Estimated by a model fitted to DFT

According to ML-estimated hybrid DFT (HSE06), the germanium–strontium complex (Ge_{Si}–Sr_{Hf}) in HfSiO4 (hafnium silicate) in I41/amd (remark: shallow levels aren't counted) has a transition level below conduction band (-1/-2) of 6.05 eV.
According to ML-predicted hybrid DFT (HSE06), diffusion of interstitial germanium in AlAs (aluminum arsenide) (2- charge state) has a migration barrier of 1.25 eV.
At the ML-predicted hybrid DFT (HSE06) level, the boron–titanium complex (B_{Sn}–Ti_{Sn}) in rutile tin dioxide (remark: shallow levels aren't counted) shows a transition level above valence band (+1/0) of 0.62 eV.
At the ML-predicted hybrid DFT (HSE06) level, a complex of oxygen in an interstitial position and vanadium in an interstitial position in Ge (germanium) shows a binding energy (positive if they attract) (O_i(0) + vanadium_i(+1) → O_i–vanadium_i(+1)) of 0.68 eV.
According to ML-predicted hybrid DFT (HSE06), the nitrogen–vacancy complex (N_{O}–V_{Si}) in α-quartz silica in P3221 has a binding energy (positive if they attract) (between neutral defects) of 3.3 eV.
According to ML-estimated hybrid DFT (HSE06), the lanthanum–manganese complex (La_{Ca}–Mn_{Ca}) in CaF2 (calcium fluoride) in Fm-3m has a binding energy (positive if they attract) (between neutral defects) of 2.53 eV.
According to surrogate DFT (r2SCAN), diffusion of interstitial vanadium in GeO2 (germania) in P42/mnm (rutile, 3+ charge state) has a migration barrier of 1.17 eV.
At the ML-estimated hybrid DFT (HSE06) level, the aluminum–iodine complex (Al_{Hf}–I_{O}) in monoclinic hafnia in P21/c shows a binding energy (positive if they attract) (Fermi level at mid-gap) of 2.04 eV.
According to ML-estimated hybrid DFT (HSE06), the chlorine–copper complex (Cl_{O}–Cu_{i}) in hexagonal lanthana in P-3m1 has a binding energy (positive if they attract) (Cl_O(+1) + Cu_i(-1) → Cl_O–Cu_i(0)) of 0.64 eV.
According to ML-hybrid DFT (HSE06), B on Si's site next to interstitial vanadium (V, which isn't a vacancy) in β-Si3N4 in P63/m (remark: shallow levels aren't counted) has a transition level above valence band (+1/0) of 3.11 eV.
According to surrogate hybrid DFT (HSE06), the lithium–molybdenum complex (Li_{Al}–Mo_{Al}) in α-aluminum oxide has a binding energy (positive if they attract) (Li_Al(0) + Mo_Al(+3) → Li_Al–Mo_Al(+3)) of 0.7 eV.
At the ML-hybrid DFT (HSE06) level, the magnesium–silicon complex (Mg_{Ga}–Si_{Sb}) in GaSb (gallium antimonide) shows a binding energy (positive if they attract) (between neutral defects) of -0.04 eV.